All results below come from a machine-learned surrogate that estimates what the named method would give; none is a calculation or measurement. Some random noise has been added.

We consider Zn at an interstitial site and the C_N substitutional defect in adjacent positions in the cubic BN lattice, for which the estimated HSE06 neutral complex binding energy is 4.2 eV.
If estimated HSE06 is used for a pair of adjacent defects in bulk 2H-WS2 comprising Mn at an interstitial site and an extra F atom between lattice sites, the resulting binding energy (energy released when two neutral defects form a neutral pair) is 2.05 eV.
Using estimated HSE06, we find that the defect-pair binding energy (all species neutral, positive for attraction) for Bi at a site normally held by Sr with the N interstitial as its nearest neighbour in tetragonal SrTiO3 is 3.3 eV.
Estimated association energy (energy released on pairing, with all species neutral) for one Te atom in place of a host C atom in the first coordination shell of substitutional Bi on the C site in 3C-SiC (estimated HSE06): -0.44 eV.
[estimated HSE06] The neutral complex binding energy for crystalline InGaZnO4, with Ga and Zn ordered in rows with a vacancy on the O sublattice sitting right next to Mn on the Ga sublattice is -0.09 eV.
The short answer is that the estimated HSE06 pairing energy (isolated neutral defects minus neutral pair, positive if bound) for Sc occupying one Zr site with the S interstitial as its nearest neighbour in HfZrO4 is about 1.3 eV.
The table lists the estimated HSE06 binding energy (cost of moving the two defects far apart, all species neutral) for the Co interstitial and one F atom in place of a host Sb atom in adjacent positions in the GaSb (F-43m) lattice as 2.1 eV.
Next is Pt at an interstitial site in the first coordination shell of the Cu interstitial in GaN, where estimated HSE06 puts the neutral-pair binding energy (positive when the pair is more stable than its separate neutral parts) at 1.6 eV.
The table lists the estimated HSE06 pair binding strength (energy by which the neutral pair lies below its separate neutral constituents) for the first-neighbour pair formed by a single Se atom replacing S and Mg at a site normally held by Mo in monolayer MoS2 as 0.6 eV.
At the estimated HSE06 level, the binding energy (energy released when two neutral defects form a neutral pair) for a complex of one Cl atom in an interstitial position and H at an interstitial site at nearest-neighbour separation in diamond is about 4.7 eV.
In estimated HSE06, the binding energy associated with the 1NN complex of Fe at an interstitial site with interstitial Hf in InGaZnO4 (remark: all defects neutral) is about -0.48 eV.
With the estimated HSE06 functional, the pair binding energy for the centre in Cu2O (Pn-3m) resulting from the capture of Zr at an interstitial site by a vacancy on the Cu sublattice (remark: all defects neutral) works out to about 2.20 eV.
We consider a complex of Sr at a site normally held by Sn and an extra B atom between lattice sites at nearest-neighbour separation in litharge-type SnO, for which the estimated HSE06 binding energy (drop in energy from two distant neutral defects to one neutral pair) is 0.6 eV.
We consider the H-on-P substitution in the first coordination shell of Cr at an interstitial site in zinc-blende InP, for which the estimated HSE06 complex binding energy (sum of the two neutral formation energies minus that of the neutral pair) is 1.8 eV.
Estimated HSE06 puts the neutral binding energy (referenced to the two isolated neutral defects, positive if pairing is favoured) for Sb on the O sublattice and the Se-on-O substitution on neighbouring sites in monoclinic ZrO2 at 0.2 eV.
The table lists the estimated HSE06 pairing energy (isolated neutral defects minus neutral pair, positive if bound) for a defect pair in diamond with Au at a site normally held by C next to a single F interstitial as about 2.0 eV.
Next is the In monovacancy and the Co-on-In substitution on neighbouring sites in bixbyite In2O3, where estimated HSE06 puts the defect binding energy (pair and separate parts all uncharged, positive means bound) at 0.7 eV.
Going by estimated HSE06, the neutral-pair binding energy for a single Hf interstitial adjacent to the Sr-on-Zn substitution in ZnO should be about 0.8 eV.
